Crystal & Space group & System & Method & ΔEf [eV] \\
\hline
BaCa2Si2 & P21/m & neutral Si vacancy, Si-rich & ML-DFT (r2SCAN) & 1.76 \\
BaSc3InON & P4/nmm & neutral Sc vacancy, Sc-rich & ML-DFT (r2SCAN) & 2.29 \\
Ge₃₃C₃₁ & P4̄3m, No. 215 & neutral Ge vacancy, μ_Ge at the Ge-rich limit & ML-DFT (r2SCAN) & 1.43 \\
Al₄Rh₂Sc₅ & Pbam, No. 55 & neutral Sc vacancy, μ_Sc at the Sc-rich limit & ML-DFT (r2SCAN) & 2.12 \\